tetragonal TiSb2 (112) on a rhombohedral RbLuO2 (0001) substrate by ML-r2SCAN+rVV10 (remark: this method failed a lab check) → work of separation W_sep 0.42 J m-2
α-Ge3N4 (10-10) on a cubic TiN (100) substrate by ML-r2SCAN+rVV10 (remark: this method failed a lab check) → work of separation W_sep 2.06 J m-2